# Surrogate-model predictions for possibly hypothetical materials (not calculations)

[ML-HSEsol] Na₂ZnSnS₄ [I-4, no. 82]: ion-clamped dielectric constant = 4.15
[ML-DFT-HSE06] BaB₂S₄ [P2₁/c, no. 14]: ion-clamped dielectric constant = 4.85
[ML-HSE06, on the structure from r²SCAN] BAlN₂ [P1, no. 1]: ε∞ (HSE06) = 4.08
[ML-DFT-HSE06] SrCu4TiO(PO4)4 [P4212]: ion-clamped dielectric constant = 3.14
[ML-r²SCAN+U and HSE06] Fe₂Nb₄O₁₃ [P-1, no. 2]: ion-clamped dielectric constant = 4.97
[ML-DFT-HSE06] Sr₃Sc₂O₆ [I4/mmm, no. 139]: ion-clamped dielectric constant = 3.59
[ML-DFT-r2SCAN] InFeSiRhO₆ [Cc, no. 9]: ion-clamped dielectric constant = 5.34
[ML-DFT-HSE06] LaZnPO [R-3m, no. 166]: ion-clamped dielectric constant = 7.35
[ML-DFT-HSE06] Ba₄Zr₃O₁₀ [I4/mmm, no. 139]: ion-clamped dielectric constant = 4.06
[ML-HSEsol] BaAs2Sb2O9 [P-62m]: ion-clamped dielectric constant = 3.54
[ML-DFT-HSE06] defect chalcopyrite magnesium gallium selenide: ion-clamped dielectric constant = 5.70
[ML-r²SCAN+U+rVV10 and HSE06] Ba2Mn2HgTe4O18 [C2/m]: ion-clamped dielectric constant = 3.91
[ML-DFT-HSE06] Ga₂AlTe₃ [C2/m, no. 12]: ion-clamped dielectric constant = 7.66
[ML-DFT-r2SCAN] LiBr [P63/mmc]: electronic contribution to the dielectric constant from r2SCAN = 3.12
[ML-PBEsol+U] Mg₂GaVO₆ [R3, no. 146]: ion-clamped dielectric constant = 5.67
[ML-r²SCAN and r²SCAN+rVV10] CsInAs₄ [Cmc2₁, no. 36]: ion-clamped dielectric constant = 9.1